ML estimates for real and hypothetical materials (not calculations):

Q: What does ML-RPBE give for the (011) surface of Al10Au9Se5 (C2221)?
A: The adsorption energy of COOH calculated with the RPBE functional is -0.93 eV.

Task: estimate the ML-r2SCAN result for CuMg2Zn (P4/nmm).
Answer: heat of formation -0.08 eV per atom